Estimates, from a fitted model

The ML-estimated bandgap of BiCsMgTe₃ is usually quoted as 0.69 eV.